Machine-learned estimates follow: all values approximate what the named method would give, and none is a calculation or measurement. Some random noise has been added.

Result for Ni(001) on LiF(110) (rock salt structure) with an amount of N equivalent to 0.82 ML where the two meet (remark: this method failed a lab check: a work of adhesion's change between two substrates), ML-predicted r2SCAN+rVV10 level, relaxed separation energy per unit area: about 0.3 J/m2.
The relaxed interfacial work of separation for the interface between Tl(0001) and B-ended TaB2(0001) (aluminium diboride structure) containing a sheet density of 1.3e15 O atoms per cm² (remark: this method has passed no lab check, and failed one on pairs that react), according to ML-predicted r2SCAN+rVV10, is 1.0 J/m².
With exchange and correlation described by ML-predicted r2SCAN, the relaxed separation work (lower of the values for leaving the impurity on the film or on the substrate) for the interface between Pt3Sn(111) and thortveitite-type Y2Si2O7(110) containing 9.5e14 O atoms per square centimetre (remark: not checked against measurements) is about 0.79 J/m2.
What does ML-predicted r2SCAN+rVV10 give for the relaxed adhesion energy (work per area to split the interface, minimized over which surface keeps the impurity) of the Au(001)/MgO(001) (rock salt structure) junction incorporating F impurities at 3.8e14 cm⁻² (remark: this method failed a lab check: a work of adhesion's change between two substrates)? 1.0 J/m2.
Applied to Ru(0001) bonded to TiO2(110) (rutile structure) with F at a dose of 1.3e15 cm^-2 in between (remark: not checked against measurements), ML-predicted r2SCAN gives the work of separation after relaxation as about 0.2 J/m2.
